Surrogate-model predictions

Task: estimate the surrogate HSE06 result for In occupying one Hf site and one Li atom in an interstitial position on neighbouring sites in HfO2 (Pca21).
Answer: binding energy (positive if they attract) (In_Hf(-1) + Li_i(+1) → In_Hf–Li_i(0)) 0.43 eV

Q: What does ML-predicted HSE06 give for the 1NN complex of a single Ni interstitial with Hf occupying one Ga site in ZB GaAs?
A: The binding energy (positive if they attract) (Hf_Ga(+1) + Ni_i(0) → Hf_Ga–Ni_i(+1)) is 0.14 eV.

Task: estimate the ML-predicted HSE06 result for a nearest-neighbor pair of Zn substituting for Y and Si replacing an Y atom in cubic Y2O3.
Answer: binding energy (positive if they attract) (Si_Y(+1) + Zn_Y(0) → Si_Y–Zn_Y(+1)) 0.95 eV

Task: estimate the surrogate HSE06 result for Al on Si's site next to interstitial H in α-quartz SiO2.
Answer: binding energy (positive if they attract) (between neutral defects) 5.93 eV